Estimates, from a fitted model

For each compound: ML-estimated bandgap [eV]; ML-estimated modulus of rigidity [GPa]; ML-estimated Debye temperature Θ_D [kelvin]; ML-estimated total thermal conductivity [W/(m K)]; ML-estimated ΔH_f [eV/atom]
Fe0.17Zr0.7V0.3Se2 0.38 26.0 232 1.4 -1.2
CuI₂ 1.48 8.8 134 1.5 -0.23
FeN₄O₀.₄S₃.₆Cl₃ 2.52 6.8 189 2.6 -0.03
Ag₃PS₃.₉₂Se₀.₀₈ 2.37 12.1 188 0.32 -0.28
Zr2Y2O7 4.80 92 582 2.2 -3.8
SrCoSO 1.38 33.8 306 2.6 -1.8
PdCN2 1.82 27.6 311 24 0.30
Ba₂NbAlS₆ 1.64 27.8 283 0.76 -1.7
CsLi5S3 4.08 22.2 371 2.5 -1.5
LaSi₂AgS₆ 2.92 21.1 274 0.75 -1.2
RbCeCdSe₃ 2.32 13.2 170 1.0 -1.6
TlGa₀.₉₄Al₀.₀₆Te₂ 1.00 14.3 146 0.55 -0.43
RbHoSiS4 [P212121] 3.59 15.7 229 1.2 -1.7
Cs₅Na₆(BO₂)₁₁ 5.58 16.8 298 1.4 -2.5
K₂ZnGe₃Te₈ 1.10 9.4 147 0.69 -0.44
Cs₂Cd₀.₉₆Zn₀.₀₄SnTe₄ 1.36 8.4 123 0.46 -0.77
Ti₀.₂₅Hf₀.₇₅O₂ [P2₁/c, No. 14] 3.73 97 481 3.4 -3.7
Si₀.₀₄P₀.₉₆ 1.45 19.0 340 7.6 -0.04
Ge₀.₅₅TePb₀.₄₅ 0.47 14.0 156 0.75 -0.27
Cs₂Sn(AsS₃)₂ 2.05 10.7 175 0.77 -0.72
Eu₀.₈Ge₀.₂Se 1.72 27.5 222 1.4 -1.9
Zn₄SiO₆ 4.26 45.1 438 6.7 -2.2
GaRuTaO6 1.56 89 503 4.9 -2.2
RbDyCdS₃ 3.18 19.1 214 1.3 -1.7